Output of a DFT surrogate

GaAs/In0.0625Ga0.9375As interface, (110) orientation, at the in-plane lattice constant of GaAs by ML-HSE06 + spin-orbit coupling (remark: this method failed a lab check) → VBO (first layer relative to the second layer) 0.0 eV
Pd17Rh17Y4 in #162 by ML-r²SCAN → bare plasma frequency ωpl 3.4 eV
Pd(111)/RbNdS2(0001) contact by ML-r2SCAN+rVV10 with HSE06 band edges (remark: this method failed a lab check; 4f levels left out) → n-SBH 2.9 eV
Ba3Mo2O9 in #157 by ML-r²SCAN → predicted energy band gap 3.2 eV